# Neural-network predictions for materials that may not exist

ML-DFT (r2SCAN) predicts that RuCs2F6 (#128) has a ∂Eg/∂p of -6 meV/GPa.

ML-r²SCAN+rVV10 gives C40H24AuN6O6 (#2) a ∂Eg/∂p of -34 meV/GPa.

ML-DFT (r2SCAN) gives NaNO2 (#14) a ∂Eg/∂p of -37 meV/GPa.

ML-r²SCAN+U gives KCrC2O6 (#148) a ∂Eg/∂p of 35 meV/GPa.

ML-DFT (r2SCAN) gives Sn2Pb2SrO7 (#139) a ∂Eg/∂p of 30 meV/GPa.

ML-DFT (r2SCAN) gives IrSr3LiO6 (#91) a ∂Eg/∂p of -7 meV/GPa.

ML-DFT (r2SCAN) predicts that NdCdAsO (P4/nmm) (remark: 4f levels left out) has a ∂Eg/∂p of 24 meV/GPa.

ML-r²SCAN+rVV10 gives CdTl4Cl6 (#128) a ∂Eg/∂p of -116 meV/GPa.